## orthorhombic ordered BeTe0.5Se0.5 (Pmc21, No. 26), W_Be defect, growth conditions most conducive to defect formation
ML-r2SCAN+rVV10 with HSE06 band edges results
remark: further charges may be stable
formation energy (EF = Eg/2): 3.85 eV

## ZrSi/ZnSe (001) interface
ML-DFT-r2SCAN results
interfacial energy: 0.17 J/m^2

## Rb2Ni3S4 (P63/mmc), Rb vacancy
ML-r2SCAN+rVV10 with HSE06 band edges results
remark: further charges may be stable
ε(0/1+) − Ev: 0.30 eV

## monoclinic LaCuMgTe3 (P21/m, No. 11)
ML-DFT-HSE06 results
predicted band gap: 0.95 eV

## Heusler Co2MnSn (111)/rhombohedral RbSmSe2 (0001) interface
ML-r2SCAN+rVV10 with HSE06 band edges results
remark: this method failed a lab check; 4f levels left out
electron injection barrier: 1.99 eV

## tetragonal ordered Cu2Mg0.5Zn0.5PTe4 (P-4, No. 81)
ML-DFT-HSE06 results
predicted band gap: 0.76 eV

## a-Bi0.5Pb0.32W0.18O1.61
ML-DFT-r2SCAN results
remark: a learned potential made the glass
static relative permittivity εr: 22.8

## a-Sc0.34Ti0.34Nb0.25Ga0.07O1.92
ML-r2SCAN+rVV10 results
remark: a learned potential made the glass
tensile modulus: 114 GPa

## triclinic YCd15InSi15O48 (P1, No. 1)
ML-r2SCAN+U results
rigidity modulus: 44.6 GPa

## monolayer PdSe2 on TaS2
ML-r2SCAN+rVV10 results
unrelaxed W_sep: 0.31 J/m^2

## rhombohedral TiNb2C2 (R-3m, No. 166)
ML-r2SCAN+rVV10 results
formation energy: -0.78 eV/atom

## face-centered cubic zinc, dilute Nb impurity
ML-DFT-r2SCAN results
heat of solution ΔH_sol from the pure element: 0.27 eV